Compound; Theory; Remark; Work of separation [J/m²]
P63/mmc Ti(0001) on R3m NiS(02-21); ML-r²SCAN+rVV10; this method failed a lab check; 4.41
P63mc GaN(11-20) on Fm-3m K2O(110), fit 3; ML-r²SCAN+rVV10; this method failed a lab check; 1.37
tetragonal MgH2(100)/cubic TaC(100); ML-r²SCAN+rVV10; this method failed a lab check; 1.36
monoclinic TiO(20-1)/cubic BaZrO3(110); ML-r²SCAN+rVV10; this method failed a lab check; 1.72